Estimated by a model fitted to DFT

compound & functional & remark & work of separation W_sep [J m⁻²] \\
\hline
NiSi2(111) deposited on monoclinic MoO2(100) & surrogate r²SCAN+rVV10 & - & 1.63 \\
W2C(111) (ζ-Fe2N type)–Na(110) interface & surrogate r²SCAN+rVV10 & this method has passed no lab check, and failed one on pairs that react & 1.43 \\
CaMg2Sb2(0001) deposited on LaBr3(10-10) & surrogate r²SCAN+rVV10 & - & 0.38 \\
MnTe(0001) deposited on Sr2PdO3(001) & surrogate r²SCAN+rVV10 & - & 0.41 \\
Imm2 Cu2SnTe3(010) on I41/amd LuPO4(100) & surrogate r²SCAN+rVV10 & this method failed a lab check: work of separation & 0.46 \\
YbHg(100) deposited on MgSb2O6(001) & surrogate r²SCAN+rVV10 & this method failed a lab check: work of separation & 4.56 \\
V2MoO8(010) deposited on Ba2In2O5(100) & surrogate r²SCAN+rVV10 & - & 2.1 \\
V3Si(110) deposited on MoSe2(0001) & surrogate r²SCAN+rVV10 & this method failed a lab check: work of separation & 1.52 \\